* Be3Hg2Te4S (Pnma), (101) surface, from the bulk band edges: ML-hybrid DFT (HSE06) ionization potential 5.59 eV
* PdAsS bilayer: ML-r2SCAN+rVV10 (remark: this method failed a lab check) energy per unit area required to separate the layers 0.458 J m⁻²